# Estimates from a network trained on simulations for possibly hypothetical materials (not calculations)

formula & functional & remark & result \\
\hline
a-Te₀.₅₁Ge₀.₄₉ & ML-HSE06 hybrid DFT & a learned potential made the glass & predicted band gap excluding tail states 1.26 eV \\
a-Ta₀.₅₃Y₀.₂₉Si₀.₁₁Sc₀.₀₇O₂.₀₈ & ML-HSE06 hybrid DFT & a learned potential made the glass & predicted electronic gap counting tail states 4.93 eV \\
a-O₀.₆₃Si₀.₃₁As₀.₀₆ & ML-HSE06 hybrid DFT & a learned potential made the glass & predicted band gap excluding tail states 5.67 eV \\
amorphous Ga16Sb10Ge7S67 & ML-r²SCAN+D3 & a learned potential made the glass & predicted band gap excluding tail states 1.89 eV \\
amorphous As40Ga9Te29S22 & ML-HSE06 hybrid DFT & a learned potential made the glass & predicted band gap excluding tail states 1.63 eV \\
a-O₀.₅₂Te₀.₂₆Si₀.₁₅Ga₀.₀₇ & ML-HSE06 hybrid DFT & a learned potential made the glass & predicted band gap excluding tail states 2.80 eV \\
a-Ge₀.₃₃Te₀.₃Se₀.₂₂Ta₀.₁₅ & ML-r²SCAN+D3 & a learned potential made the glass & predicted band gap excluding tail states 1.32 eV \\
amorphous As82Mg18 oxide & ML-r2SCAN meta-GGA & a learned potential made the glass & predicted electronic gap counting tail states 3.19 eV \\